Estimates, from a fitted model

Columns: ML-estimated highest zone-centre phonon frequency [cm-1]; ML-estimated hardness [HV]; ML-estimated mean atomic volume [Å³]; ML-estimated thermal conductivity [W/(m K)]; ML-estimated Debye characteristic temperature [K]
monoclinic O6SiSrY2 (P2_1/c): 913, 900, 13.24, 2.50, 501
K3Sb2I9: 174, 47, 43.7, 0.337, 119
As3B19Be2C13: 1280, 2500, 8.91, 27.8, 980
Cu6La6O19Sr4: 593, 629, 13.57, 2.96, 405
Cu2NiO6Te: 716, 725, 10.74, 3.94, 415
Hf3K2Mo7O28: 990, 410, 16.59, 2.46, 276
ZrZn2O4: 705, 900, 11.71, 4.20, 479
Pd(LaF4)F: 559, 330, 14.60, 2.08, 293
CdS0.06Te0.94: 216, 71, 32.8, 2.66, 159
BaCo5O8: 703, 1000, 10.59, 4.05, 446
EuPSe4: 445, 170, 27.0, 1.47, 171
hexagonal NO3Tb (P6_3cm): 1282, 360, 12.75, 2.46, 343
Yb7PrO12: 633, 900, 14.07, 3.51, 394
Nd6O15Sr3Y2: 617, 700, 15.38, 1.77, 404
monoclinic CoMnS6Tb2 (P2_1/c): 358, 390, 19.17, 1.33, 301
IrPtTe4: 192, 190, 24.1, 15.0, 201
Cr0.9P0.1O2: 819, 1300, 9.81, 5.8, 647
CaFe3O8Pb2: 666, 558, 12.62, 2.72, 361
orthorhombic AgTi0.7Zr0.3F5 (Immm): 705, 220, 14.10, 0.66, 233
cubic Ge3O12Sb4 (I-43d): 858, 582, 15.25, 3.18, 344
PTe3Zn: 419, 180, 28.5, 1.24, 171
Nd3Pd4Si4: 329, 595, 19.10, 8.8, 287
CrLi6O6: 829, 390, 9.95, 3.76, 593
cubic BiLi3S3 (P2_13): 412, 160, 19.51, 0.96, 264
orthorhombic CrSBr0.8Cl0.2 (Pmmn): 391, 250, 21.8, 4.04, 249
rhombohedral KO2Tl (R-3m): 435, 240, 15.70, 3.17, 287
NaKPdC2: 1828, 280, 21.3, 3.35, 253
Zn0.12Cu0.88CrGaO4: 714, 1200, 10.18, 5.1, 537
orthorhombic K2Se2Sn (Ibam): 194, 80, 33.6, 0.93, 171
cubic Eu4Ga8Ir15 (Pm-3n): 263, 757, 16.70, 10.7, 247
N3SiYZn: 911, 1400, 12.13, 4.95, 563
CoPdS2: 451, 480, 15.62, 45.3, 352